Estimates from a network trained on simulations for materials that may not exist (not first-principles results).

Calculations on Ca₃Mn₃As₂N₄ (Cmcm) with ML-r2SCAN yield an interband ε2 (3 eV) of 9.3. With ML-r2SCAN, we obtain for Zr3GaC (R-3c) an interband ε2 (3 eV) of 17.5. With ML-r2SCAN, we obtain for Sr₂Rh₄AgBi₃ (P4̄m2) an interband ε2 (3 eV) of 8.4. With ML-r2SCAN, we obtain for Sc₂VTeGe₂ (P4̄m2) an interband ε2 (3 eV) of 13.5.